Estimates, from a fitted model

Columns: ML-estimated Debye temperature [K]; ML-estimated formation enthalpy [eV/atom]; ML-estimated volume per atom V₀ [Å³]; ML-estimated room-temperature thermal conductivity [W/(m K)]
AuSBr4Cl3, 108, -0.26, 30.2, 0.68
HgNi3N, 273, -0.04, 11.65, 18
Li2GdInGa, 253, -0.46, 20.5, 3.6
ordered Cs0.5Li1.5Se, 249, -1.42, 24.0, 1.7
Cd0.47Ni0.53S, 268, -0.56, 17.60, 2.7
NbMo2Sn, 384, -0.14, 17.00, 22
Pd2Ag6B3 (P-1), 243, 0.02, 13.76, 35
ScTcP, 441, -1.14, 15.26, 13
BaGe4, 255, -0.35, 24.0, 6.8
CaMo2Au2, 217, -0.14, 18.97, 20
MnNi0.875Pd0.875Sb, 215, -0.40, 15.24, 19
Sm(LiGe)2, 351, -0.66, 18.61, 19
La2.97Ce0.03Ni2B2N2.9, 324, -1.14, 14.31, 14
AuNi2Se2, 216, -0.24, 16.80, 11
SrFe4Sb11.4Bi0.6, 280, -0.19, 22.9, 1.6
BaCd3Fe2As4, 222, -0.42, 22.8, 1.6
LuCdNi4, 314, -0.36, 14.18, 28
CaAl4, 361, -0.23, 21.1, 36
Lu2GaGe8, 299, -0.35, 19.16, 16
O26Sb6Si4Sr3, 434, -2.40, 13.33, 3.6
Y2CoAl8, 516, -0.46, 18.05, 30
Mg17Ga12, 317, -0.17, 19.89, 30
Sr2LaNbO6, 399, -3.34, 14.84, 1.7
AgZn2InSe4, 219, -0.64, 24.9, 1.8